Estimated by a model fitted to DFT

Task: estimate the ML-estimated HSE06 result for the Hf_Al-Ni_i complex in theta-Al2O3 in C2/m (remark: shallow levels aren't counted).
Answer: +3/+2 level, VBM-referenced 1.51 eV

Task: estimate the surrogate HSE06 result for a single N interstitial next to Ba occupying one Ga site in zinc-blende GaP.
Answer: binding energy (attraction positive) for Ba_Ga(+1) + N_i(+1) → Ba_Ga–N_i(+2) 0.5 eV

Q: What does ML-HSE06 give for Be occupying one Si site in the first coordination shell of an interstitial O atom in SiGe, ordered as zinc blende (the real alloy is random)?
A: The binding energy of the pair in charge state -2 is 0.22 eV.

Q: What does ML-HSE06 give for Cl occupying one C site and the In_Si substitutional defect side by side in 3C-SiC (remark: shallow levels aren't counted)?
A: The transition level above valence band (+2/+1) is 1.8 eV.

Task: estimate the ML-estimated HSE06 result for Ca substituting for Zn next to a N atom at an interstitial site in InGaZnO4 in P2/m (an ordered alloy).
Answer: binding energy with pair and constituents neutral 0.2 eV

Q: What does ML-estimated HSE06 give for the Ni interstitial neighboring the vanadium interstitial in monoclinic zirconium dioxide in P2$_1$/c (remark: shallow levels aren't counted)?
A: The (2-/1-) defect level above the top of the valence band is 5.08 eV.

Task: estimate the ML-estimated HSE06 result for migration of interstitial Ga in Si3N4 in P63/m (β-phase, charge +3).
Answer: migration barrier 0.14 eV

Task: estimate the ML-estimated HSE06 result for interstitial Cr atoms [+1] in rhombohedral LaAlO3.
Answer: diffusion barrier 1.82 eV

Task: estimate the ML-HSE06 result for Hf substituting for Ga with an empty In lattice site as its nearest neighbour in CuAu-type InGaAs2 (an ordered alloy).
Answer: binding energy for Hf_Ga(+1) + v_In(-2) → Hf_Ga–v_In(-1) 0.77 eV

Task: estimate the ML-predicted HSE06 result for Sn on Hf's site next to interstitial N in monoclinic HfO2.
Answer: defect-pair binding energy for Sn_Hf(0) + N_i(+3) → Sn_Hf–N_i(+3) 0.56 eV

Q: What does ML-r2SCAN give for Ga on interstitial sites in the -1 charge state in AlN in P63mc (wurtzite)?
A: The migration enthalpy is 1.31 eV.

Task: estimate the surrogate HSE06 result for a vacancy on the oxygen site paired with a chromium interstitial in wurtzite BeO in P63mc.
Answer: Fermi-level-dependent binding energy at mid-gap 2.23 eV

Q: What does estimated HSE06 give for the Nb_B substitutional defect as a nearest neighbour of the Co interstitial in cubic BAs in F-43m (remark: shallow levels aren't counted)?
A: The energy of the +2/+1 transition above the valence band top is 0.45 eV.

Q: What does ML-estimated r²SCAN give for interstitial vanadium diffusion in anatase titanium(IV) oxide (3+ charge state)?
A: The migration barrier is 1.18 eV.

Q: What does ML-predicted HSE06 give for Cl at an O site paired with an extra, interstitial Ni atom in HfSiO4 in I41/amd (remark: shallow levels aren't counted)?
A: The E(+1/-1) − E_VBM is 5.78 eV.

Q: What does ML-HSE06 give for the C_Zr substitutional defect as a nearest neighbour of the Be_Si substitutional defect in zircon, ZrSiO4?
A: The energy released by the reaction Be_Si(-2) + C_Zr(0) → Be_Si–C_Zr(-2) is 0.69 eV.

Task: estimate the ML-predicted HSE06 result for a vacancy of S next to interstitial vanadium (V, which isn't a vacancy) in zinc-blende ZnS in F-43m.
Answer: binding energy Eb (Fermi energy at the conduction band edge, isolated defects minus complex) 2.03 eV

Q: What does ML-predicted HSE06 give for Ca on the Al site paired with Li substituting for Al in cubic AlAs?
A: The complex binding energy with E_F at mid-gap is -0.38 eV.

Task: estimate the estimated HSE06 result for a single Be atom replacing In as a nearest neighbour of one Mo atom in place of a host In atom in bixbyite In2O3 in Ia-3.
Answer: reaction energy gain for Be_In(-1) + Mo_In(+3) → Be_In–Mo_In(+2) 1.49 eV

Task: estimate the ML-HSE06 result for the Al_Mg-Sr_Mg pair in rock-salt MgO.
Answer: fixed-charge binding energy (q = -1) 0.16 eV

Task: estimate the ML-estimated HSE06 result for a C atom at an interstitial site beside an I atom occupying an O site in quartz (SiO2) in P3221.
Answer: binding energy (positive if they attract) (between neutral defects) 3.32 eV

Q: What does ML-predicted HSE06 give for the nearest-neighbour configuration of substitutional Cu on the Ga site and a vacant O site in β-Ga2O3?
A: The binding energy for all-neutral constituents is 3.71 eV.

Task: estimate the surrogate HSE06 result for a complex of carbon at a sulfur site and manganese on the molybdenum site in 2H-MoS2 (remark: shallow levels aren't counted).
Answer: +1/0 level, VBM-referenced 0.13 eV

Q: What does ML-predicted HSE06 give for a vacant Y site beside Sn substituting for Y in bixbyite Y2O3?
A: The binding energy of the neutral pair is 3.37 eV.

Task: estimate the ML-estimated HSE06 result for the Te_Si-Fe_i complex in silicon.
Answer: complex binding energy for total charge 0 0.43 eV

Q: What does surrogate HSE06 give for vacancy-mediated B diffusion in Sc2O3 in Ia-3 (bixbyite, on Sc's site, paired with a vacancy of Sc, charge -3)?
A: The long-range migration barrier is 2.28 eV.

Q: What does estimated r2SCAN give for diffusing Ge interstitials with charge 0 in zinc-blende CdTe?
A: The migration barrier is 0.5 eV.

Task: estimate the ML-predicted HSE06 result for a complex of a Nb_Ga substitution and Si substituting for As in zinc-blende GaAs in F-43m (remark: shallow levels aren't counted).
Answer: +1/0 level, VBM-referenced 0.8 eV

Task: estimate the ML-estimated HSE06 result for an interstitial F atom as a nearest neighbour of the Na_Ga substitutional defect in wurtzite GaN.
Answer: binding energy (attraction positive) for Na_Ga(-1) + F_i(0) → Na_Ga–F_i(-1) 1.72 eV

Q: What does surrogate HSE06 give for substitutional Hf on the La site and Lu at a site normally held by La on neighbouring sites in hexagonal La2O3 in P-3m1 (remark: shallow levels aren't counted)?
A: The transition level for +1/-1 relative to the VBM is 4.89 eV.

Task: estimate the estimated HSE06 result for the In-on-Ge substitution and the Zn_Ge substitutional defect side by side in germanium.
Answer: binding energy (attraction positive) for In_Ge(-1) + Zn_Ge(-2) + 2 h⁺ → In_Ge–Zn_Ge(-1) 0.06 eV

Q: What does ML-r2SCAN give for B interstitial in the -1 charge state in garnet Y3Al5O12?
A: The energy barrier for diffusion (excluding formation) is 1.2 eV.